Surrogate-model predictions

compound & functional & remark & result \\
\hline
Mo (111)/BeTe (110) & estimated r2SCAN+rVV10 & this method failed a lab check: work of separation & work per unit area to separate the interface into two free surfaces 2.29 J/m² \\
P4/mmm FeNi(101) on I4/mcm CoSn2(101) & estimated r2SCAN+rVV10 & - & work per unit area to separate the interface into two free surfaces 2.75 J/m² \\
Pt (100)/GeAsSe (001) & estimated r2SCAN+rVV10 & this method failed a lab check: work of separation & work per unit area to separate the interface into two free surfaces 1.85 J/m² \\
Nb3Pt (110)/Lu2Sn2O7 (110) & estimated r2SCAN+rVV10 & this method failed a lab check: work of separation & work per unit area to separate the interface into two free surfaces 3.19 J/m² \\
Pt (100)/NiSi2 (111) & estimated r2SCAN+rVV10 & - & work per unit area to separate the interface into two free surfaces 4.45 J/m² \\
Co2MnSi (111)/BiOBr (001) & estimated r2SCAN+rVV10 & this method failed a lab check: work of separation & work per unit area to separate the interface into two free surfaces 0.63 J/m² \\
PdTe (0001)/HfSi (001) & estimated r2SCAN+rVV10 & - & work per unit area to separate the interface into two free surfaces 2.7 J/m² \\
PtSi (101)/NbP (001) & estimated r2SCAN+rVV10 & - & work per unit area to separate the interface into two free surfaces 3.94 J/m² \\
AlF3 (01−12) (rhombohedral trifluoride type)–Rh (001) interface & estimated r2SCAN+rVV10 & this method failed a lab check: a work of adhesion's change between two substrates & reversible work per unit area to separate the interface into two free surfaces 0.45 J/m² \\
Nb2GaC (0001)/Ti6Ge5 (010) & estimated r2SCAN+rVV10 & - & work per unit area to separate the interface into two free surfaces 4.23 J/m² \\
P63/mmc Mg(10-10) on Pm-3m TiIr3(111) & estimated r2SCAN+rVV10 & - & work per unit area to separate the interface into two free surfaces 3.1 J/m² \\
YGe (001)/VRh3 (100) & estimated r2SCAN+rVV10 & - & work per unit area to separate the interface into two free surfaces 3.34 J/m² \\
MgCu2 (110)/hexagonal Co (0001) & estimated r2SCAN+rVV10 & - & work per unit area to separate the interface into two free surfaces 2.96 J/m² \\
Mo2C (101)/SrMg (110) & estimated r2SCAN+rVV10 & - & work per unit area to separate the interface into two free surfaces 2.43 J/m² \\
Ni3P (110)/rhombohedral GeTe (11-20) & estimated r2SCAN+rVV10 & this method failed a lab check: work of separation & work per unit area to separate the interface into two free surfaces 1.48 J/m² \\
HfH2 (112)/TaC (100) & estimated r2SCAN+rVV10 & - & work per unit area to separate the interface into two free surfaces 2.81 J/m² \\